A fitted model's guesses for known or invented materials.

Crystal & Symmetry & Theory & Electrical resistivity at 300 K [μΩ·cm] \\
\hline
RuVTe3 & P21/m & ML-r2SCAN meta-GGA & 182 \\